Machine-learning estimates, not calculations

formula  functional  remark  work of separation [J/m²]
P-3m1 Ge2Sb2Te5(0001)/F-43m AlSb(111)B stack  ML-estimated r2SCAN+rVV10  -  0.5
Fm-3m TaN(100) on Im-3m Na(110)  ML-estimated r2SCAN+rVV10  -  0.65
Pmmn Cu3Al(100)/Fm-3m InTe(111) stack  ML-estimated r2SCAN+rVV10  -  1.43
I4/mmm Pt2Si(101) on P63/mmc MoTe2(0001)  ML-estimated r2SCAN+rVV10  this method failed a lab check: work of separation  0.87
Fm-3m HfN(100)/Fd-3m Si(100) stack  ML-estimated r2SCAN+rVV10  this method failed a lab check: work of separation  2.45
Fd-3m LaRh2(100)/Pnnm RuAs2(010) stack  ML-estimated r2SCAN+rVV10  this method failed a lab check: work of separation  2.67
P6/mmm ScB2(10-11) on R-3m KLaTe2(01-12)  ML-estimated r2SCAN+rVV10  this method failed a lab check: work of separation  0.86
Fm-3m ThGe(100)/P6_3/mmc SrCuAs(0001) stack  ML-estimated r2SCAN+rVV10  this method failed a lab check: work of separation  0.74
P41212 TeO2(110) on P-3m1 La2O3(0001)  ML-estimated r2SCAN+rVV10  -  0.9
I4_1/amd YSi2(001)/P6_3/mmc AuSn(10-10) stack  ML-estimated r2SCAN+rVV10  -  1.41
P-42_1c Pd4S(100)/P-6m2 MoC(11-20) stack  ML-estimated r2SCAN+rVV10  -  4.4
P6_3/mcm Ti5Si3(0001)/I4/mmm TiAl3(001) stack  ML-estimated r2SCAN+rVV10  -  3.4